Estimates, from a fitted model

# ML-estimated bulk modulus [GPa]; ML-estimated heat conductivity [W/(m K)]; ML-estimated volume per atom [Å³ per atom]; ML-estimated hardness [HV]; ML-estimated coefficient of linear thermal expansion [10⁻⁶ K⁻¹]
Hf3TaNbFe2O14 = 182, 2.61, 11.82, 941, 4.4
Fe1.18Cu0.82SiO4 = 138, 3.68, 10.60, 889, 7.5
NiB4 = 227, 40.6, 7.44, 2633, 7.7
ErV2 = 89, 9.2, 18.75, 326, 8
FePRu = 221, 6.0, 11.90, 884, 10
ZnCrC3 = 137, 8.2, 10.46, 1219, 9
Te0.87Zr0.13O0.67 = 33.9, 1.72, 21.8, 299, 16
Co4Si2O7(OH)2 = 101, 3.50, 10.50, 700, 9
SrSbIO2 (#139) = 39.6, 1.24, 22.3, 206, 19
LiInFe4O8 = 164, 5.4, 10.92, 777, 10
Ce3N4 = 132, 4.56, 15.66, 1065, 10
SrCo0.08Ni1.92As2 (I4/mmm) = 60, 15.1, 18.27, 344, 18
CoGeRh3 = 225, 14.0, 13.36, 369, 12
Co2W3C0.92N0.08 = 342, 7.8, 12.14, 1594, 7.7
KGeCl3 (potassium trichlorogermanate) = 12.6, 0.78, 29.2, 54, 33
TiRu0.665Co0.5Sb0.97Bi0.03 = 143, 8.3, 17.49, 697, 9
Zn2Cl6 = 13.9, 1.55, 26.1, 93, 27
P0.99Te0.01 = 24.0, 13.8, 20.9, 364, 10
Cd5Ga3 (#140) = 55, 45.0, 20.5, 162, 26
HoCr2O4 = 177, 4.24, 11.19, 1335, 7.3
C4CuK2N4 = 17.3, 1.72, 19.13, 181, 25
AlSiMo = 175, 13.5, 14.27, 904, 9
BaRh2O4 (#227) = 133, 4.88, 13.63, 761, 7.9
K3NaNb2O9 (#194) = 45.2, 1.53, 15.95, 300, 27
Rb5SbBr2O4 = 24.2, 0.84, 26.2, 100, 30
Sb3InO9 (#173) = 161, 9.3, 11.90, 920, 6.4
ZrTiAlFe = 125, 15.4, 16.36, 850, 11
SrHoGe4N7 = 148, 4.24, 13.09, 1242, 5.3
YIn3As3P = 62, 2.49, 26.6, 386, 7.8
K6FeSe4 = 21.1, 1.17, 32.7, 76, 27
Gd0.98Lu0.02B4 = 179, 31.3, 10.35, 1941, 6.9
CaMn4As6O24 = 72, 4.27, 12.77, 779, 6.8